ordered Si₀.₅Ge₀.₅O₂(100) in Pbcm, No. 57, from the bulk band edges
functional: ML-r2SCAN+rVV10
ionization potential: 9.0 eV